{"formula": "a-SiO2/a-HfO2 interface with Ba–Pm oxide interlayer (cation ratio 50:50)", "xc": "ML-r2SCAN", "remark": "a learned potential made the glass; this method failed a lab check; the HfO2 is largely crystalline", "ΔV_th [V]": -1.02}
{"formula": "a-SiO2/a-HfO2 interface with Mo–Zr oxide interlayer (cation ratio 75:25)", "xc": "ML-r2SCAN", "remark": "a learned potential made the glass; this method failed a lab check; the HfO2 is largely crystalline", "ΔV_th [V]": -0.21}
{"formula": "a-SiO2/a-HfO2 interface with Al–Ga oxide interlayer (cation ratio 50:50)", "xc": "ML-r2SCAN", "remark": "a learned potential made the glass; this method failed a lab check; the HfO2 is largely crystalline", "ΔV_th [V]": 0.17}
{"formula": "a-SiO2/a-HfO2 interface with Lu–Na oxide interlayer (cation ratio 75:25)", "xc": "ML-r2SCAN", "remark": "a learned potential made the glass; this method failed a lab check; the HfO2 is largely crystalline", "ΔV_th [V]": -0.69}
{"formula": "amorphous SiO2/HfO2 with an oxide layer of 50% Ta and 50% C, at 3.6×10¹⁴ cations/cm²", "xc": "ML-r2SCAN", "remark": "a learned potential made the glass; this method failed a lab check; the HfO2 is largely crystalline", "ΔV_th [V]": -0.40}
{"formula": "amorphous SiO2/HfO2 with an oxide layer of 50% Eu and 50% Lu, at 3.6×10¹⁴ cations/cm²", "xc": "ML-r2SCAN", "remark": "a learned potential made the glass; this method failed a lab check; the HfO2 is largely crystalline", "ΔV_th [V]": -0.35}
{"formula": "a-SiO2/a-HfO2 interface with TaO_x interlayer (Ta dose 3.6×10¹⁴ cm⁻²)", "xc": "ML-r2SCAN", "remark": "a learned potential made the glass; this method failed a lab check; the HfO2 is largely crystalline", "ΔV_th [V]": -0.22}
{"formula": "a-SiO2/a-HfO2 interface with Ta–V oxide interlayer (cation ratio 75:25)", "xc": "ML-r2SCAN", "remark": "a learned potential made the glass; this method failed a lab check; the HfO2 is largely crystalline", "ΔV_th [V]": -0.29}
{"formula": "amorphous SiO2–HfO2 dielectric stack incorporating an interlayer of bismuth oxide", "xc": "ML-r2SCAN", "remark": "a learned potential made the glass; this method failed a lab check; the HfO2 is largely crystalline", "ΔV_th [V]": -0.72}
{"formula": "a-SiO2/a-HfO2 interface with P–Ga oxide interlayer (cation ratio 75:25)", "xc": "ML-r2SCAN", "remark": "a learned potential made the glass; this method failed a lab check; the HfO2 is largely crystalline", "ΔV_th [V]": -0.30}
{"formula": "a-SiO2/a-HfO2 interface with Lu–Yb oxide interlayer (cation ratio 50:50)", "xc": "ML-r2SCAN", "remark": "a learned potential made the glass; this method failed a lab check; the HfO2 is largely crystalline", "ΔV_th [V]": -0.26}
{"formula": "a-SiO2/a-HfO2 interface with Po–Zr oxide interlayer (cation ratio 50:50)", "xc": "ML-r2SCAN", "remark": "a learned potential made the glass; this method failed a lab check; the HfO2 is largely crystalline", "ΔV_th [V]": -0.68}
{"formula": "amorphous SiO2–HfO2 dielectric stack incorporating an interlayer of polonium oxide", "xc": "ML-r2SCAN", "remark": "a learned potential made the glass; this method failed a lab check; the HfO2 is largely crystalline", "ΔV_th [V]": -0.84}
{"formula": "a-SiO2/a-HfO2 interface with Ta–Tm oxide interlayer (cation ratio 50:50)", "xc": "ML-r2SCAN", "remark": "a learned potential made the glass; this method failed a lab check; the HfO2 is largely crystalline", "ΔV_th [V]": -0.08}
{"formula": "a-SiO2/a-HfO2 interface with In–Tb oxide interlayer (cation ratio 50:50)", "xc": "ML-r2SCAN", "remark": "a learned potential made the glass; this method failed a lab check; the HfO2 is largely crystalline", "ΔV_th [V]": -0.27}
{"formula": "amorphous SiO2/HfO2 with an oxide layer of 75% Cs and 25% La", "xc": "ML-r2SCAN", "remark": "a learned potential made the glass; this method failed a lab check; the HfO2 is largely crystalline", "ΔV_th [V]": -1.87}